ML-r²SCAN+rVV10 with HSE06 band edges gives Cd on Ni's site in NiCd4Te5 in I-4m2 (in the growth that favours it most) (remark: further charges may be stable) a formation energy with Fermi level in mid gap of 0.10 eV.
ML-HSE06+SOC predicts that the junction between InP and In0.25Al0.375Ga0.375As, (001) orientation, at the in-plane lattice constant of InAs0.6875P0.3125 (remark: this method failed a lab check) has an electron barrier from the first layer into the second of 0.09 eV.